Surrogate-model predictions

At the ML-predicted r²SCAN+rVV10 level, the AlB2-type yttrium disilicide (10-10)/trigonal lanthanum oxide (0001) interface (remark: this method failed a lab check: work of separation) shows a work of separation W_sep of 0.92 J m⁻². At the ML-predicted r²SCAN+rVV10 level, the titanium disilicide (010) (Cmcm)/rhombohedral indium fluoride (10-14) interface (remark: this method failed a lab check: work of separation) shows a work of separation W_sep of 2.1 J m⁻². According to ML-predicted r²SCAN+rVV10, the cubic Pd16S7(110)/bcc molybdenum(110) interface has a work of separation W_sep of 4.04 J m⁻². According to ML-predicted r²SCAN+rVV10, the zinc-blende beryllium telluride (110)/α-B6O(01-12) interface has a work of separation W_sep of 1.23 J m⁻².